Surrogate-model predictions (not first-principles results):

amorphous Ge26Si6Te68
functional: ML-r2SCAN+rVV10
remark: a learned potential made the glass
formation energy relative to the pure elements: 0.06 eV/atom

a-Si-O-N (N/(N+O) = 0.24)
functional: ML-r2SCAN+rVV10
remark: a learned potential made the glass
formation energy relative to the pure elements: -2.41 eV/atom

a-SiLaHfOx (Si:La:Hf = 40:33:27)
functional: ML-r2SCAN+rVV10
remark: a learned potential made the glass
formation energy relative to the pure elements: -3.47 eV/atom

a-Si₀.₁₃₄C₀.₈₆₆:H (18 at.% H, 2.226 g/cc)
functional: ML-r2SCAN+rVV10
remark: a learned potential made the glass
formation energy relative to the pure elements: 0.38 eV/atom

amorphous O42P36Si22
functional: ML-r2SCAN
remark: a learned potential made the glass
formation energy relative to the pure elements: -1.54 eV/atom

a-P–Te–Se (9 at.% P, 85 at.% Te and 6 at.% Se)
functional: ML-r2SCAN+rVV10
remark: a learned potential made the glass
formation energy relative to the pure elements: 0.14 eV/atom

amorphous W50Mg29Al21 oxide
functional: ML-r2SCAN+rVV10
remark: a learned potential made the glass
formation energy relative to the pure elements: -2.57 eV/atom

amorphous Na67Al33 oxide
functional: ML-r2SCAN+rVV10
remark: a learned potential made the glass
formation energy relative to the pure elements: -2.46 eV/atom

a-Ge–Te–S (14 at.% Ge, 75 at.% Te and 11 at.% S)
functional: ML-r2SCAN+rVV10
remark: a learned potential made the glass
formation energy relative to the pure elements: 0.05 eV/atom

amorphous In51Ga33W16 oxide
functional: ML-r2SCAN+rVV10
remark: a learned potential made the glass
formation energy relative to the pure elements: -1.95 eV/atom

a-ZrNbTaTiOx (Zr:Nb:Ta:Ti = 43:23:18:16)
functional: ML-r2SCAN+rVV10
remark: a learned potential made the glass
formation energy relative to the pure elements: -3.29 eV/atom

a-Ti-Si-Hf-O-N (cation ratio Ti:Si:Hf = 86:10:4, N/(N+O) = 0.5)
functional: ML-r2SCAN+rVV10
remark: a learned potential made the glass
formation energy relative to the pure elements: -2.33 eV/atom

a-InSnHfOx (In:Sn:Hf = 73:23:4)
functional: ML-r2SCAN+rVV10
remark: a learned potential made the glass
formation energy relative to the pure elements: -1.87 eV/atom

amorphous Ag65Si21W9Al5 oxide
functional: ML-r2SCAN+rVV10
remark: a learned potential made the glass
formation energy relative to the pure elements: -1.67 eV/atom

amorphous Hf59Zr23Co18 oxynitride with 14% N
functional: ML-r2SCAN+rVV10
remark: a learned potential made the glass
formation energy relative to the pure elements: -3.18 eV/atom

amorphous Se72Sn20Si8 oxide
functional: ML-r2SCAN+rVV10
remark: a learned potential made the glass
formation energy relative to the pure elements: -1.35 eV/atom

amorphous Fe49Al22Y20Sr9 oxide
functional: ML-r2SCAN+rVV10
remark: a learned potential made the glass
formation energy relative to the pure elements: -2.87 eV/atom

a-TaTeTiOx (Ta:Te:Ti = 50:36:14)
functional: ML-r2SCAN+rVV10
remark: a learned potential made the glass
formation energy relative to the pure elements: -2.42 eV/atom

a-NbHfYSiOx (Nb:Hf:Y:Si = 52:27:15:6)
functional: ML-r2SCAN+rVV10
remark: a learned potential made the glass
formation energy relative to the pure elements: -3.23 eV/atom

a-Si–Sb–Te (25 at.% Si, 26 at.% Sb and 49 at.% Te)
functional: ML-r2SCAN+rVV10
remark: a learned potential made the glass
formation energy relative to the pure elements: 0.05 eV/atom

a-Sb–Te–Se–S (54 at.% Sb, 10 at.% Te, 33 at.% Se and 3 at.% S)
functional: ML-r2SCAN+rVV10
remark: a learned potential made the glass
formation energy relative to the pure elements: -0.06 eV/atom

a-Ti–Sb–Se (2 at.% Ti, 35 at.% Sb and 63 at.% Se)
functional: ML-r2SCAN+rVV10
remark: a learned potential made the glass
formation energy relative to the pure elements: -0.21 eV/atom

amorphous Ge15Se67In18
functional: ML-r2SCAN+rVV10
remark: a learned potential made the glass
formation energy relative to the pure elements: -0.31 eV/atom

a-SiKAlOx (Si:K:Al = 56:26:18)
functional: ML-r2SCAN+rVV10
remark: a learned potential made the glass
formation energy relative to the pure elements: -2.93 eV/atom

a-HfSrTiGeOx (Hf:Sr:Ti:Ge = 56:19:15:10)
functional: ML-r2SCAN+rVV10
remark: a learned potential made the glass
formation energy relative to the pure elements: -3.42 eV/atom

amorphous La oxynitride with 29% N
functional: ML-r2SCAN+rVV10
remark: a learned potential made the glass
formation energy relative to the pure elements: -2.89 eV/atom

amorphous Ge38N52H10 at 2.609 g/cm³
functional: ML-r2SCAN+rVV10
remark: a learned potential made the glass
formation energy relative to the pure elements: -0.24 eV/atom

a-AlSiLaOx (Al:Si:La = 48:33:19)
functional: ML-r2SCAN+rVV10
remark: a learned potential made the glass
formation energy relative to the pure elements: -3.26 eV/atom

a-Sb–Te–Se (5 at.% Sb, 87 at.% Te and 8 at.% Se)
functional: ML-r2SCAN+rVV10
remark: a learned potential made the glass
formation energy relative to the pure elements: 0.11 eV/atom

a-Ge–Te–S (19 at.% Ge, 73 at.% Te and 8 at.% S)
functional: ML-r2SCAN+rVV10
remark: a learned potential made the glass
formation energy relative to the pure elements: 0.04 eV/atom

amorphous Ni61K23P16 oxide
functional: ML-r2SCAN+rVV10
remark: a learned potential made the glass
formation energy relative to the pure elements: -1.95 eV/atom

amorphous Zn51Ba27As14Si8 oxide
functional: ML-r2SCAN+rVV10
remark: a learned potential made the glass
formation energy relative to the pure elements: -2.18 eV/atom